Estimated by a model fitted to DFT

We ran ML-estimated r²SCAN+rVV10 on the germanium (110)/magnesium germanium phosphide (101) interface and found that its ideal work of separation is 1.17 J m-2. We ran ML-estimated r²SCAN+rVV10 on the zirconium carbide (100)/CaZnF$_4$ (001) interface (remark: this method failed a lab check: work of separation) and found that its ideal work of separation is 1.3 J m-2.